# Surrogate-model predictions for possibly hypothetical materials

## PdAgF5 (space group P21, no. 4)
ML-r2SCAN meta-GGA results
enthalpy of formation: -1.39 eV/atom

## Sc4N2S3 (space group C2/m, no. 12)
ML-HSE06 hybrid DFT results
ion-clamped dielectric constant: 6.28

## solid solution of lithium in gold at a temperature of 450 K
ML-r2SCAN meta-GGA results
grain boundary segregation free energy: -0.08 eV

## Mo2ON (space group Pmma, no. 51)
ML-r2SCAN meta-GGA results
G: 153 GPa

## CsNa2BS3 (space group Pmmn)
ML-r2SCAN+rVV10 results
hole effective mass m_p*: 1.56 m0

## MnPt15Se16 (space group Fmm2), (111) surface
ML-BEEF-vdW, on RPBE's structures results
energy of adsorption E_ad of oxygen at the BEEF-vdW level: 1.30 eV

## CsHoSiS4 (space group P212121, no. 19)
ML-HSE06 hybrid DFT results
ion-clamped dielectric constant: 4.16

## BaRh2Sb (space group R-3m, no. 166), neutral Ba vacancy, under barium-rich conditions
ML-r2SCAN meta-GGA results
formation enthalpy: 3.33 eV